- film of Pt3Sn(111) on TiSi-terminated Mn5Si3-structured Ti5Si3(10−11): ML-r²SCAN+rVV10 (remark: this method failed a lab check) reversible work per unit area to separate the interface into two free surfaces 3.9 J/m²
- film of Ba(110) on monazite-structured LaPO4(001): ML-r²SCAN+rVV10 (remark: this method failed a lab check) reversible work per unit area to separate the interface into two free surfaces 0.8 J/m²
- film of Cu(111) on Sr-terminated cubic perovskite-structured SrVO3(001): ML-r²SCAN+rVV10 (remark: this method failed a lab check) reversible work per unit area to separate the interface into two free surfaces 1.0 J/m²
- Pb(001) on SrHfO3(001) (orthorhombic perovskite structure): ML-r²SCAN+rVV10 (remark: this method failed a lab check) reversible work per unit area to separate the interface into two free surfaces 0.6 J/m²
- Tl(0001) on LiCl(001) (rock salt structure): ML-r²SCAN+rVV10 (remark: this method failed a lab check) reversible work per unit area to separate the interface into two free surfaces 0.3 J/m²
- film of Sb(0001) on rock salt-structured NaF(110): ML-r²SCAN+rVV10 (remark: this method failed a lab check) reversible work per unit area to separate the interface into two free surfaces 0.2 J/m²
- film of Cu(001) on FeB-structured ZrSi(210): ML-r²SCAN+rVV10 (remark: this method failed a lab check) reversible work per unit area to separate the interface into two free surfaces 3.0 J/m²
- film of NiAl(110) on TaN-terminated TaN(11−21) (ε-TaN type): ML-r²SCAN+rVV10 (remark: this method failed a lab check) reversible work per unit area to separate the interface into two free surfaces 2.7 J/m²
- film of Mo(110) on Al-terminated 211 MAX-structured Nb2AlC(0001): ML-r²SCAN+rVV10 (remark: this method failed a lab check) reversible work per unit area to separate the interface into two free surfaces 4.5 J/m²
- Ba(110) on Ta-ended TaN(10−12) (tungsten carbide structure): ML-r²SCAN+rVV10 (remark: this method failed a lab check) reversible work per unit area to separate the interface into two free surfaces 2.0 J/m²
- film of Pb(111) on niobium monoxide-structured NbO(110): ML-r²SCAN+rVV10 (remark: this method failed a lab check) reversible work per unit area to separate the interface into two free surfaces 1.8 J/m²
- V(110) on LiCl(110) (rock salt structure): ML-r²SCAN+rVV10 (remark: this method failed a lab check) reversible work per unit area to separate the interface into two free surfaces 0.9 J/m²
- La(001) on Ti-ended Ti2AlC(0001) (211 MAX structure): ML-r²SCAN+rVV10 (remark: this method failed a lab check) reversible work per unit area to separate the interface into two free surfaces 2.7 J/m²
- Cr(110) on HfSi2(101) (C49 structure): ML-r²SCAN+rVV10 (remark: this method failed a lab check) reversible work per unit area to separate the interface into two free surfaces 3.8 J/m²
- film of Os(0001) on wurtzite-structured AlN(10−10): ML-r²SCAN+rVV10 (remark: this method failed a lab check) reversible work per unit area to separate the interface into two free surfaces 2.7 J/m²
- film of La(111) on anti-rutile-structured Ti2N(111): ML-r²SCAN+rVV10 (remark: this method failed a lab check) reversible work per unit area to separate the interface into two free surfaces 2.2 J/m²
- film of Rh(111) on N-terminated ε-Fe2N-structured Ta2N(0001): ML-r²SCAN+rVV10 (remark: this method failed a lab check) reversible work per unit area to separate the interface into two free surfaces 2.7 J/m²
- film of Be(0001) on scheelite-structured CaWO4(001): ML-r²SCAN+rVV10 (remark: this method failed a lab check) reversible work per unit area to separate the interface into two free surfaces 0.5 J/m²
- film of Cd(0001) on Si3N4(10−10) (β-silicon nitride type): ML-r²SCAN+rVV10 (remark: this method failed a lab check) reversible work per unit area to separate the interface into two free surfaces 1.3 J/m²
- film of Li(110) on anti-CdI2-structured Ta2C(01−11): ML-r²SCAN+rVV10 (remark: this method failed a lab check) reversible work per unit area to separate the interface into two free surfaces 2.1 J/m²
- film of K(110) on δ-MoN-structured MoN(10−10): ML-r²SCAN+rVV10 (remark: this method failed a lab check) reversible work per unit area to separate the interface into two free surfaces 1.0 J/m²
- Nb(110) on TaSi2(10−11) (C40 structure): ML-r²SCAN+rVV10 (remark: this method failed a lab check) reversible work per unit area to separate the interface into two free surfaces 4.1 J/m²
- film of Hf(0001) on BaO-terminated cubic perovskite-structured BaTiO3(001): ML-r²SCAN+rVV10 (remark: this method failed a lab check) reversible work per unit area to separate the interface into two free surfaces 1.3 J/m²
- film of Fe(110) on ilmenite-structured MgTiO3(0001): ML-r²SCAN+rVV10 (remark: this method failed a lab check) reversible work per unit area to separate the interface into two free surfaces 1.2 J/m²
- Rh(001) on TaSi2(0001) (C40 structure): ML-r²SCAN+rVV10 (remark: this method failed a lab check) reversible work per unit area to separate the interface into two free surfaces 5.8 J/m²
- film of Mg(0001) on Nb-terminated aluminium diboride-structured NbB2(0001): ML-r²SCAN+rVV10 (remark: this method failed a lab check) reversible work per unit area to separate the interface into two free surfaces 2.9 J/m²
- Li(110) on ZrC(001) (rock salt structure): ML-r²SCAN+rVV10 (remark: this method failed a lab check) reversible work per unit area to separate the interface into two free surfaces 1.6 J/m²
- film of Pt(111) on Nb-terminated aluminium diboride-structured NbB2(0001): ML-r²SCAN+rVV10 (remark: this method failed a lab check) reversible work per unit area to separate the interface into two free surfaces 6.0 J/m²
- film of Os(0001) on bixbyite-structured Y2O3(110): ML-r²SCAN+rVV10 (remark: this method failed a lab check) reversible work per unit area to separate the interface into two free surfaces 1.5 J/m²
- film of Ru(0001) on aluminium diboride-structured MgB2(10−11): ML-r²SCAN+rVV10 (remark: this method failed a lab check) reversible work per unit area to separate the interface into two free surfaces 3.9 J/m²
- film of Ir(111) on anti-anatase-structured Mo2N(101): ML-r²SCAN+rVV10 (remark: this method failed a lab check) reversible work per unit area to separate the interface into two free surfaces 4.1 J/m²
- film of Os(0001) on C40-structured TaSi2(11−21): ML-r²SCAN+rVV10 (remark: this method failed a lab check) reversible work per unit area to separate the interface into two free surfaces 4.9 J/m²